# Neural-network predictions for known or invented materials

ML-DD-RSH-CAM run on La3AlO6 in Cmc21, Mg on Al's site (remark: further charges may be stable) finished: (0/1−) CTL below the CBM = 5.21 eV